Machine-learning estimates for known or invented materials (not first-principles results):

[ML-r2SCAN with HSE06 band edges] Li4US5 (space group I4/m), P on S's site, in the growth that favours it most (remark: further charges may be stable): formation energy with Fermi level in mid gap = 2.06 eV
[ML-r2SCAN+rVV10 with HSE06 band edges] Sb2S3 (diantimony trisulfide) (space group C2/m), Mg on the Sb site, under the most favorable growth conditions for the defect (remark: further charges may be stable): formation energy with Fermi level in mid gap = 0.50 eV
[ML-r2SCAN with HSE06 band edges] Be1 Ge1 Mg1 N4 Pb1 (space group P-1), Ag on the Be site, under the most favorable growth conditions for the defect (remark: further charges may be stable): formation energy with Fermi level in mid gap = 3.45 eV
[ML-r2SCAN+rVV10 with HSE06 band edges] Be1 Cd1 Te2 (space group Pmc2_1), Be-on-Cd antisite, under the most favorable growth conditions for the defect (remark: further charges may be stable): formation energy with Fermi level in mid gap = 0.09 eV